At the ML-r²SCAN+rVV10 with HSE06 band edges level, monolayer WSSe (S side down) on Sb(01-12) (remark: this method failed a lab check) shows an n-type SBH of 0.38 eV.

According to ML-r²SCAN+rVV10, Nb (110) deposited on quartz-type GeO2 (0001) (remark: this method failed a lab check) has a work of interfacial separation per unit area of 3.14 J/m².

According to ML-DD-RSH-CAM, substitutional lithium on the zinc site (LiZn) in F6 Pt1 Zn1 (R-3, rhombohedral) (remark: further charges may be stable) has an acceptor level (0/-1) above E_v of 2.25 eV.

At the ML-r²SCAN+rVV10 level, VLa2 (P6222) shows a rigidity modulus of 15.5 GPa.